Estimated by a model fitted to DFT

At the ML-r2SCAN+rVV10 level, tetragonal Mn3Ga(001)/NaCl-type KH(110) (remark: this method failed a lab check: work of separation) shows a work of separation W_sep of 0.8 J m⁻².

According to ML-r2SCAN+rVV10, orthorhombic Cd2GeAs4(001)/cubic In2O3(100) has a work of separation W_sep of 1.2 J m⁻².